Estimates for ideal, clean interfaces

a Ta(100)/Cd(10-11) stack was studied in ML-r2SCAN+rVV10, where its work of separation equals 2.78 J/m².

a Pd(100)/ThSiO<sub>4</sub>(110) stack was studied in ML-r2SCAN+rVV10 (remark: this method failed a lab check: work of separation), where its work of separation equals 1.18 J/m².

an InPS<sub>4</sub>(100)/Bi<sub>2</sub>Se<sub>3</sub>(0001) stack was studied in ML-r2SCAN+rVV10, where its work of separation equals 0.17 J/m².

Within ML-r2SCAN+rVV10, a Mo(111)/NbGe<sub>2</sub>(0001) stack is found to have a work of separation of 3.89 J/m².

Within ML-r2SCAN+rVV10, a TbHg(110)/NiGe(001) stack is found to have a work of separation of 2.47 J/m².

a SiSe<sub>2</sub>(010)/KCl(110) stack was studied in ML-r2SCAN+rVV10, where its work of separation equals 0.2 J/m².

Within ML-r2SCAN+rVV10, an InBO<sub>3</sub>(10-14)/TlAgTe(100) stack is found to have a work of separation of 0.54 J/m².

Within ML-r2SCAN+rVV10, a HfIr<sub>3</sub>(100)/NdTe(100) stack is found to have a work of separation of 3.16 J/m².

Within ML-r2SCAN+rVV10, an Ag<sub>2</sub>ZnSnS<sub>4</sub>(001)/Bi<sub>2</sub>GeO<sub>5</sub>(100) stack is found to have a work of separation of 0.51 J/m².

a Ba<sub>3</sub>P<sub>14</sub>(010)/Bi<sub>2</sub>MgO<sub>6</sub>(110) stack was studied in ML-r2SCAN+rVV10, where its work of separation equals 3.02 J/m².

a FeSn(0001)/Ho(0001) stack was studied in ML-r2SCAN+rVV10, where its work of separation equals 3.26 J/m².

Pnma SrNbO3(101) on Pnma Ir2Si(100) was studied in ML-r2SCAN+rVV10, where its work of separation equals 3.34 J/m².

Within ML-r2SCAN+rVV10, Be(0001) on TiSi2(111) (C49 structure) (remark: this method has passed no lab check, and failed one on pairs that react) is found to have a work of separation of 2.09 J/m².

Im-3m Cs(110) on P-3m1 Co2AlSi2(0001) was studied in ML-r2SCAN+rVV10, where its work of separation equals 1.09 J/m².

Within ML-r2SCAN+rVV10, Bi(0001) on rock salt-structured VC(110) (remark: this method has passed no lab check, and failed one on pairs that react) is found to have a work of separation of 1.4 J/m².

Within ML-r2SCAN+rVV10, P63/mmc Os(0001) on I-42d CuInSe2(110) (remark: this method failed a lab check: work of separation) is found to have a work of separation of 1.97 J/m².

Within ML-r2SCAN+rVV10, Im-3m Fe(110) on R-3m CuCrO2(1-102) (remark: this method failed a lab check: work of separation) is found to have a work of separation of 1.9 J/m².

Within ML-r2SCAN+rVV10, Fm-3m Ir(110) on Fm-3m Co2MnSi(110) is found to have a work of separation of 5.38 J/m².

Within ML-r2SCAN+rVV10, a Ti<sub>2</sub>GaC(0001)/cubic ZnS(100) stack (remark: this method failed a lab check: work of separation) is found to have a work of separation of 3.02 J/m².

Within ML-r2SCAN+rVV10, a CuSe<sub>2</sub>(101)/hexagonal NbN(10-10) stack is found to have a work of separation of 0.44 J/m².

a SrPd<sub>2</sub>(110)/BaMoO<sub>4</sub>(001) stack was studied in ML-r2SCAN+rVV10 (remark: this method failed a lab check: work of separation), where its work of separation equals 0.86 J/m².

Within ML-r2SCAN+rVV10, a ZrGe<sub>2</sub>(010)/Y<sub>2</sub>BiO<sub>2</sub>(001) stack is found to have a work of separation of 3.38 J/m².

Within ML-r2SCAN+rVV10, Al(001) on MnP-structured IrSi(011) (remark: this method has passed no lab check, and failed one on pairs that react) is found to have a work of separation of 2.7 J/m².

a Fe<sub>3</sub>O<sub>4</sub>(100)/BaCu<sub>2</sub>O<sub>2</sub>(001) stack was studied in ML-r2SCAN+rVV10 (remark: this method failed a lab check: work of separation), where its work of separation equals 1.52 J/m².